Output of a DFT surrogate (not simulated directly)

Calculations on amorphous Si0.4Al0.32Y0.21Ti0.07O1.036N0.466 with an ML model of a learned potential yield a specific mass of 3.45 g/cm3. With ML-HSE06 with spin–orbit coupling, we obtain for the Ge–Si0.8125Ge0.1875 heterointerface on GaAs(001) (remark: this method failed a lab check) a valence band discontinuity ΔE_v (positive if higher in Ge) of 0.51 eV. With ML-r²SCAN+U, we obtain for ScLiSbO6 (C2/c) (at 300 K) a κ_lat without phonon-isotope scattering of 5.4 W/mK. With ML-DFT-r2SCAN, we obtain for the (111) surface plane of cubic Fe2Pr (Fd-3m, No. 227) an E_vac − E_F of 2.55 eV. Calculations on NaSrAlH6 (F-43m) with ML-DFT-r2SCAN yield an effective mass of a hole (m*_h) of 0.88 m₀. With ML-r²SCAN+D3, we obtain for amorphous Ge20Si14Se36Te30 (remark: a learned potential made the glass) an estimated gap without tail states of 1.34 eV. Calculations on a Li-on-Mg substitution (Li_Mg) in cubic ZnMg3O4 (I-43m, No. 217) with an ML model of the study of a defect (r²SCAN, against HSE06's band edges, with one trapped carrier's self-interaction removed) (remark: further charges may be stable) yield a ΔE_f of the defect at midgap under optimal growth conditions for its formation of -0.48 eV. Calculations on TaIr on an AlN(10-10) substrate with ML-r²SCAN with HSE06 band edges (remark: this method failed a lab check) yield an n-type SBH of 2.78 eV.